Surrogate-model predictions

[surrogate HSE06] θ-Al2O3, nearest-neighbour pair of an interstitial Cr atom and one Mn atom in an interstitial position: association energy for Cr_i(-1) + Mn_i(0) → Cr_i–Mn_i(-1) = 0.98 eV
[ML-HSE06] m-HfO2, complex of As at an O site and La in place of one Hf atom: binding energy (positive if they attract) (As_O(+2) + La_Hf(-1) → As_O–La_Hf(+1)) = 1.07 eV
[ML-estimated HSE06] monoclinic ZrO2, Hf on Zr's site next to W on Zr's site (remark: shallow levels aren't counted): depth of the +1/0 level below the CBM = 1.7 eV
[ML-predicted HSE06] wurtzite GaN [P63mc], B_Ga-Mn_i complex (remark: shallow levels aren't counted): E(+3/+2) − E_VBM = 0.84 eV
[ML-HSE06] 4H-SiC, interstitial N atom and Fe on the C sublattice side by side: fixed-charge binding energy (q = -1) = 1.38 eV
[ML-estimated HSE06] HfZrO4 [Pc], single W atom replacing Hf in the first coordination shell of the Ta_Hf substitutional defect, an ordered alloy (remark: shallow levels aren't counted): ε(+3/+2) − E_V = 3.03 eV
[ML-estimated r2SCAN] TiO2 [P42/mnm], diffusing W interstitials, q = +2, rutile: activation energy for migration = 1.6 eV
[estimated HSE06] Si-I, one Zn atom in place of a host Si atom in the first coordination shell of interstitial N (remark: shallow levels aren't counted): 0/-1 thermodynamic level (from VBM) = 0.48 eV